Surrogate-model predictions

| compound | space group | case | functional | remark | result |
|---|---|---|---|---|---|
| wurtzite AlN | - | complex formed by a Sn-for-Al substitution and interstitial H | estimated HSE06 | - | binding energy (positive if they attract) (Sn_Al(-1) + H_i(-1) → Sn_Al–H_i(-2)) -0.09 eV |
| bixbyite In$_{2}$O$_{3}$ | Ia-3 | complex formed by a C-for-In substitution and a Ga-for-In substitution | surrogate HSE06 | - | binding energy (positive if they attract) (C_In(+1) + Ga_In(0) → C_In–Ga_In(+1)) 0.33 eV |
| quartz (SiO$_{2}$) | P3$_{2}$21 | complex formed by a Zn-for-Si substitution and an O self-interstitial | estimated HSE06 | - | binding energy (positive if they attract) (between neutral defects) 2.23 eV |
| SnO$_{2}$ | P4$_{2}$/mnm | interstitial Mn diffusion, rutile, neutral charge state | ML-predicted HSE06 | - | migration barrier 0.3 eV |
| zinc-blende SiGe | F-43m | complex formed by an O-for-Si substitution and a P-for-Si substitution, chemically ordered alloy | surrogate HSE06 | - | binding energy (positive if they attract) (O_Si(-2) + P_Si(+1) → O_Si–P_Si(-1)) 0.97 eV |
| beta-Ga$_{2}$O$_{3}$ | C2/m | complex formed by an Al-for-Ga substitution and interstitial vanadium | ML-estimated HSE06 | - | binding energy (positive if they attract) (Al_Ga(0) + vanadium_i(+3) → Al_Ga–vanadium_i(+3)) 0.02 eV |
| monoclinic ZrO$_{2}$ | P2$_{1}$/c | complex formed by a P-for-O substitution and a Ta-for-Zr substitution | estimated HSE06 | - | binding energy (positive if they attract) (P_O(+3) + Ta_Zr(+1) → P_O–Ta_Zr(+4)) -0.27 eV |
| ZnTe | F-43m | F on Te's site next to interstitial Zn | ML-estimated HSE06 | - | binding energy (positive if they attract) (F_Te(+1) + Zn_i(0) → F_Te–Zn_i(+1)) 1.36 eV |
| zircon-type ZrSiO$_{4}$ | - | complex formed by a Ge-for-Zr substitution and a Hf-for-Si substitution | ML-estimated HSE06 | - | binding energy (positive if they attract) (Fermi level at mid-gap) 0.46 eV |
| wurtzite GaN | - | complex formed by a Cu-for-Ga substitution and interstitial Li | estimated HSE06 | - | binding energy (positive if they attract) (Cu_Ga(-1) + Li_i(+1) → Cu_Ga–Li_i(0)) 0.89 eV |
| monoclinic HfO$_{2}$ | P2$_{1}$/c | complex formed by a Ti-for-Hf substitution and interstitial Ni | surrogate HSE06 | shallow levels aren't counted | transition level below conduction band (+2/+1) 3.41 eV |
| 2H-MoS$_{2}$ | - | complex formed by a Sb-for-Mo substitution and interstitial Be | ML-estimated HSE06 | - | binding energy (positive if they attract) (between neutral defects) 1.74 eV |
| Y3Al5O12 | Ia-3d | Sn migration by the interstitial mechanism, garnet, charge +2 | ML-HSE06 | - | migration barrier 1.08 eV |
| anatase (TiO$_{2}$) | - | complex formed by a Cl-for-O substitution and interstitial Fe | ML-predicted HSE06 | shallow levels aren't counted | transition level below conduction band (+4/+3) 2.2 eV |
| InGaZnO$_{4}$ | P2/m | complex formed by a Ba-for-Zn substitution and a F-for-O substitution, chemically ordered alloy | ML-estimated HSE06 | - | binding energy (positive if they attract) (Ba_Zn(0) + F_O(+1) → Ba_Zn–F_O(+1)) 0.41 eV |
| α-CaF$_{2}$ | - | complex formed by an In-for-Ca substitution and a P-for-F substitution | surrogate HSE06 | shallow levels aren't counted | transition level above valence band (+5/+3) 2.6 eV |
| A-La$_{2}$O$_{3}$ | - | complex formed by a Cu-for-La substitution and a La vacancy defect | estimated HSE06 | shallow levels aren't counted | transition level above valence band (0/-1) 1.06 eV |
| HfZrO4 | Pc | Ga on Zr's site next to interstitial Mn, an ordered alloy | ML-predicted HSE06 | - | binding energy (positive if they attract) (between neutral defects) 3.59 eV |
| cuprite Cu$_{2}$O | - | complex formed by a B-for-Cu substitution and a Sr-for-Cu substitution | estimated HSE06 | shallow levels aren't counted | transition level above valence band (+2/+1) 0.7 eV |
| SrTiO3 | I4/mcm | F migration by the vacancy mechanism, tetragonal, on O's site, paired with a vacancy of O, charge +1 | surrogate r²SCAN | - | migration barrier 1.75 eV |
| alpha-quartz GeO2 | P3121 | Ti on Ge's site next to interstitial Cl | ML-predicted HSE06 | - | binding energy (positive if they attract) (Ti_Ge(0) + Cl_i(-1) → Ti_Ge–Cl_i(-1)) 0.7 eV |
| C-type Y$_{2}$O$_{3}$ | - | complex formed by a Mn-for-Y substitution and interstitial H | ML-estimated HSE06 | - | binding energy (positive if they attract) (Mn_Y(-1) + H_i(-1) → Mn_Y–H_i(-2)) -0.16 eV |
| 4H-SiC | - | complex formed by a vanadium-for-Si substitution and interstitial Be | ML-predicted HSE06 | shallow levels aren't counted | transition level above valence band (+1/-1) 2.55 eV |
| cubic diamond (C) | - | complex formed by interstitial H and interstitial Li | ML-predicted HSE06 | shallow levels aren't counted | transition level above valence band (+2/+1) 0.16 eV |
| Si3N4 | P63/m | Ti migration by the interstitial mechanism, β-phase, charge 0 | ML-predicted r²SCAN | - | migration barrier 0.56 eV |
| diamond cubic Si | Fd-3m | complex formed by a substitutional Sb dopant and interstitial Cr | ML-HSE06 | shallow levels aren't counted | transition level above valence band (+2/+1) 0.7 eV |
| wurtzite ZnO | - | complex formed by a Si-for-Zn substitution and interstitial C | surrogate HSE06 | - | binding energy (positive if they attract) (Si_Zn(+2) + C_i(+1) → Si_Zn–C_i(+3)) -0.98 eV |
| cubic Sc2O3 | Ia-3 | Cu on Sc's site next to Sn on Sc's site | estimated HSE06 | shallow levels aren't counted | transition level below conduction band (+2/+1) 5.32 eV |
| cubic BAs | - | complex formed by a C-for-As substitution and a Cd-for-B substitution | ML-HSE06 | - | binding energy (positive if they attract) (Fermi level at the conduction band's bottom) 0.13 eV |
| zinc-blende AlAs | F-43m | P on Al's site next to Ti on Al's site | ML-predicted HSE06 | - | binding energy (positive if they attract) (P_Al(0) + Ti_Al(-1) → P_Al–Ti_Al(-1)) 0.31 eV |
| ZnSe | F-43m | diffusion of Se-site I via Se vacancies, zinc-blende, 2+ charge state | ML-HSE06 | - | migration barrier 1.92 eV |
| SnO | P4/nmm | C migration by the vacancy mechanism, tetragonal, on O's site, paired with a vacancy of O, charge +2 | surrogate r²SCAN | - | migration barrier 1.37 eV |